Al3 Au1 Cu2 O6 (P-3m1, No. 164) by ML-r²SCAN → high-frequency dielectric constant ε_∞ (r2SCAN) 6.25
Hf1 Nd6 O15 Si2 (P-1, No. 2) by ML-GGA-PBEsol → high-frequency relative permittivity 4.17
In2 Mg1 O4 Si1 (Cm, No. 8) by ML-HSE → high-frequency relative permittivity 5.48
ordered Sn0.75Ge0.25PO4 (P21, No. 4) by ML-r2SCANh → high-frequency relative permittivity 3.07
F8 Hg1 Na6 (Fm-3m, No. 225) by ML-r²SCAN → high-frequency dielectric constant ε_∞ (r2SCAN) 2.00
CsK3AlCr3F16 (P-1) by ML-r²SCAN → high-frequency dielectric constant ε_∞ (r2SCAN) 2.23
Ag1 Ga1 Mn1 Te3 (Cm, No. 8) by ML-r²SCAN → high-frequency dielectric constant ε_∞ (r2SCAN) 8.8
Cl1 Na3 O4 Se1 (P21/m, No. 11) by ML-HSE → high-frequency relative permittivity 2.34